Neural-network predictions for real and hypothetical materials (not calculations):

A neutral Sc-site vacancy in Sc2Pt (space group No. 140) (Sc-rich) was studied in ML-DFT (r2SCAN), where its ΔEf equals 1.97 eV.